Machine-learning estimates, not calculations

I-42d CuBS2(110) on P21/c CaTiSiO5(100)
functional: ML-r²SCAN+rVV10
ideal work of separation (W_sep): 0.53 J/m²

P-3m1 SrMg2As2(10-11) on Pnma BaI2(001)
functional: ML-r²SCAN+rVV10
ideal work of separation (W_sep): 0.33 J/m²

rock-salt HgPo(100)/tetragonal FePt(001)
functional: ML-r²SCAN+rVV10
ideal work of separation (W_sep): 2.81 J/m²

rhombohedral RbLaO₂(10-14)/cubic CaF₂(110)
functional: ML-r²SCAN+rVV10
ideal work of separation (W_sep): 0.88 J/m²

R3m NiS(02-21) on C2/m TaAs2(20-1)
functional: ML-r²SCAN+rVV10
ideal work of separation (W_sep): 1.21 J/m²

Pa-3 PdSb2(110) on R-3c InF3(10-14)
functional: ML-r²SCAN+rVV10
remark: this method failed a lab check: work of separation
ideal work of separation (W_sep): 1.01 J/m²

monoclinic ZrTe₃(001)/cubic ZrN(100)
functional: ML-r²SCAN+rVV10
ideal work of separation (W_sep): 1.26 J/m²

B2 HoMg(100)/cubic ZrMo₂(100)
functional: ML-r²SCAN+rVV10
ideal work of separation (W_sep): 3.53 J/m²

B2 TiRe(111)/trigonal Sm₂O₂Se(01-11)
functional: ML-r²SCAN+rVV10
remark: this method failed a lab check: work of separation
ideal work of separation (W_sep): 2.13 J/m²

fcc Cu(111)/cubic HfPdSn(100)
functional: ML-r²SCAN+rVV10
remark: this method failed a lab check: work of separation
ideal work of separation (W_sep): 2.55 J/m²

Fm-3m Ir(110) on Pm-3n V3Sb(100)
functional: ML-r²SCAN+rVV10
ideal work of separation (W_sep): 5.63 J/m²

L12 ScRh₃(100)/half-Heusler ZrCoBi(100)
functional: ML-r²SCAN+rVV10
remark: this method failed a lab check: work of separation
ideal work of separation (W_sep): 3.72 J/m²